Estimates, from a fitted model

# ML-estimated elastic stiffness constant C11 [GPa]; ML-estimated compression modulus [gigapascals]; ML-estimated total thermal conductivity [W/(cm K)]; ML-estimated Debye temperature θ_D [K]
Mn0.98Mg0.009Sr0.001Ca0.01CO3: 223, 111, 0.0391, 530
CeSb12Rh4: 174, 94, 0.0263, 260
Hf₂Te: 151, 85, 0.072, 220
Zn₃Zr: 149, 100, 0.395, 350
RbCa16P9F6: 104, 52, 0.0216, 390
ZrGaCu₂: 179, 128, 0.337, 320
NNbRh: 417, 278, 0.141, 420
SmSn₂Pt₂: 160, 120, 0.189, 190
MgPRh5: 293, 199, 0.198, 340
Cs₃LiS₂O₈: 46.6, 27.2, 0.0097, 240
Zn₀.₇₄Fe₀.₁₈Mg₀.₀₈In₁.₅Al₀.₅Te₄: 44.9, 31.1, 0.0123, 180
Fe0.11Ni0.89: 258, 188, 1.06, 460
HoSbO₄: 292, 167, 0.053, 420
Mo₃Sb₅.₉₅Te₁.₀₅: 181, 112, 0.0375, 280
Zn₃Ru₂: 233, 166, 0.209, 370
Rb2PtBr6: 20.5, 13.9, 0.0065, 120
CsCa₀.₄₇Mn₀.₅₃F₃: 105, 58, 0.0143, 320
Sc₂Ti₂O₇: 361, 195, 0.0324, 660
MnAsPt: 143, 111, 0.076, 200
Ca₀.₅₈Y₀.₃₄F₂.₄₂: 151, 83, 0.0391, 440
ZrNiF₆: 41.8, 12.8, 0.0298, 340
SiNi7: 282, 205, 0.489, 470
F2: 6.3, 4.01, 0.0233, 160
Ta₅SiB₂ (I4/mcm): 477, 258, 0.290, 430